{"formula": "GePtO4", "sg": "Pna2_1", "xc": "ML-DFT (r2SCAN)", "predicted band gap [eV]": 1.28}
{"formula": "BaSn(VO4)2", "sg": "Cc", "xc": "ML-DFT (r2SCAN)", "electronic permittivity by r2SCAN": 3.51}
{"formula": "bilayer BeBi2Te4", "xc": "ML-r2SCAN+rVV10", "remark": "this method failed a lab check", "work of separation [J/m²]": 0.297}
{"formula": "stack of two TaFeTe4 monolayers", "xc": "ML-r2SCAN+rVV10", "remark": "this method failed a lab check", "work of separation [J/m²]": 0.360}